Calculated results with some random noise added

Crystal, Space group, System, Functional, Migration barrier in the (0 0 1) plane [eV]
InGaAs2, P-4m2, "He migration by the interstitial mechanism, ordered zinc-blende, charge 0", approximate r²SCAN, 0.4